Machine-learning estimates, not calculations

[ML-r2SCAN+rVV10] I-42d AgAlSe2(101)/Pmmm KAuO2(010) interface: work of separation = 0.29 J/m²
[ML-r2SCAN+rVV10] R-3c Ni3C(11-23)/I4_1/amd YSi2(103) interface: work of separation = 3.41 J/m²
[ML-r2SCAN+rVV10] Im-3m W(100)/I-42m Cu2HgGeS4(103) interface (remark: this method failed a lab check: work of separation): work of separation = 3.16 J/m²
[ML-r2SCAN+rVV10] P63/mmc Ti2AlN(0001) on Pm-3m TmMg(100): work of separation = 3.07 J/m²
[ML-r2SCAN+rVV10] I-4 Ni3P(110)/Pm-3m LaZn(110) interface: work of separation = 2.71 J/m²